the CuGa2/ZnTe(110) contact was studied in ML-r2SCAN with HSE06 band edges (remark: this method failed a lab check), where its electron barrier equals 1.15 eV. FeGe on AlGaSb2(001) was studied in ML-r2SCAN meta-GGA, where its interface energy equals 1.40 J/m². Within ML-r2SCAN meta-GGA, orthorhombic Fe6AlSi5 (Immm, orthorhombic) is found to have a plasma frequency of 4.00 eV. Within ML-r2SCAN+rVV10 with HSE06 band edges, Fm-3m Au(110) on R-3m LaCuO2(01-12) (remark: this method failed a lab check) is found to have an electron barrier of 2.05 eV. Within ML-r2SCAN+rVV10, the ML HfS2/Td-WTe2 interface is found to have a unrelaxed work of separation of 0.25 J/m². cubic Pd3AgB (Pm-3m, cubic) was studied in ML-r2SCAN meta-GGA, where its estimated band gap equals 0.00 eV. Within ML-HSE06 with spin–orbit coupling, Al0.3125Ga0.6875As0.75Sb0.25/InP0.75As0.25 on ZnS0.25Te0.75(001) (remark: this method failed a lab check) is found to have a hole barrier from the first layer into the second of 0.43 eV. KSi(SO4)F (P-1) was studied in ML-r2SCAN+rVV10, where its estimated band gap equals 6.13 eV. germanium silicon oxide glass (Si/(Ge+Si) = 0.46) was studied in ML-r2SCAN meta-GGA (remark: a learned potential made the glass), where its static dielectric constant equals 4.67. Si on Al's site in AgCuAl2Te4 (I-42m) was studied in ML-HSE06 hybrid DFT (remark: further charges may be stable), where its transition level above valence band (+1/0) equals 0.88 eV. Within ML-r2SCAN+rVV10, Ga0.46Sn0.4Zn0.14Ox glass (remark: a learned potential made the glass) is found to have a formation energy of -1.84 eV/atom. corundum-structured Al2O3(11−20) with a Cd(0001) overlayer was studied in ML-r2SCAN+rVV10 with HSE06 band edges, where its electron barrier equals 2.55 eV. Within ML-r2SCAN meta-GGA, amorphous S80Y20 oxide (remark: a learned potential made the glass) is found to have a formation energy of -2.38 eV/atom. Within an ML model of a dielectric-dependent hybrid with spin–orbit coupling, Ag0.5K0.5NbO3/YLuO3 on NaTa0.25Nb0.75O3(001) (remark: this method failed a lab check) is found to have an electron barrier from the first layer into the second of 3.88 eV. Within ML-r2SCAN+rVV10, the Li(110)/GaAs(110) interface (remark: this method failed a lab check) is found to have a work of separation of 1.65 J/m². I4/mmm ZrH2(101) on C2/m MnPS3(001) was studied in ML-r2SCAN+rVV10 with HSE06 band edges (remark: this method failed a lab check), where its electron barrier equals 0.71 eV. Within ML-r2SCAN meta-GGA, non-crystalline Fe–Co–B (54 at.% Fe, 33 at.% Co and 13 at.% B) (remark: a learned potential made the glass; the modulus is about 15% above a fully relaxed glass's) is found to have a Young's modulus of 165 GPa. triclinic Mg8LuZr7F48 (P-1, triclinic) was studied in ML-r2SCAN meta-GGA, where its shear modulus equals 27.5 GPa. Within ML-r2SCAN+U, tetragonal RbCs2Mg2F7 (I4/mmm, tetragonal) is found to have an electron effective mass of 0.49 electron masses. The (10-11) face of trigonal HfC2O6 (P-31m, trigonal) was studied in ML-r2SCAN meta-GGA, where its surface energy equals 0.53 J/m². the Y/GaAs(001) contact was studied in ML-r2SCAN meta-GGA, where its interface energy equals -3.80 J/m². the ML PtS2/VTe2 interface was studied in ML-r2SCAN+rVV10 with HSE06 band edges (remark: this method failed a lab check), where its electron barrier equals 0.74 eV. K3OI(110) contacted by Ta(110) was studied in ML-r2SCAN+rVV10 with HSE06 band edges (remark: this method failed a lab check), where its electron barrier equals 1.91 eV. Within ML-r2SCAN meta-GGA, triclinic RbLa3InF11 (P-1, triclinic) (temperature: 300 K) is found to have an isotopically pure lattice thermal conductivity of 1.17 W/(m K). a Bi3Mg/HfO2 gate stack was studied in ML-r2SCAN meta-GGA (remark: a learned potential made the glass; this method failed a lab check), where its effective work function equals 3.72 eV. Within ML-HSE06 with spin–orbit coupling, InAs/Ga0.625Al0.375As on InP(001) (remark: this method failed a lab check) is found to have an electron barrier from the first layer into the second of 0.73 eV. Within ML-r2SCAN+rVV10, trigonal Sc15Ti5P8 (P-3m1, trigonal) is found to have a shear modulus of 59 GPa. Within ML-r2SCAN meta-GGA, a neutral tin vacancy (VSn) in rhombohedral Ca15Ti2Ag12Sn5Rh3 (R-3m, rhombohedral) (Sn-rich conditions) is found to have a formation energy of 2.83 eV. Within ML-r2SCAN+rVV10, monoclinic La19Ga3Br12N4 (P21/m, monoclinic) is found to have a plasma frequency of 1.42 eV. A fluorine vacancy (VF) in orthorhombic CsHfF5 (Cmce, orthorhombic) was studied in ML-DD-RSH-CAM (remark: further charges may be stable), where its transition level above valence band (+1/0) equals 8.97 eV. Within ML-HSE06 with spin-orbit coupling where it matters, over all directions, BaTi4(PO4)6 (R-3) (carriers: electrons) is found to have an electron effective mass of 15.7 electron masses. Within ML-r2SCAN meta-GGA, cubic Ga2Ge2Mo (Fm-3m, cubic) is found to have a shear modulus of 34.6 GPa.